Estimated by a model fitted to DFT

crystal & symmetry & system & method & remark & (+1/0) defect level below the bottom of the conduction band [eV] \\
\hline
alpha-quartz SiO$_2$ & P3$_2$21, no. 154 & Fe$_\text{i}$-H$_\text{i}$ associate & surrogate HSE06 & shallow levels aren't counted & 2.97 \\
ferroelectric orthorhombic HfO$_2$ & - & Al$_\text{Hf}$-Fe$_\text{Hf}$ associate & ML-predicted HSE06 & shallow levels aren't counted & 5.24 \\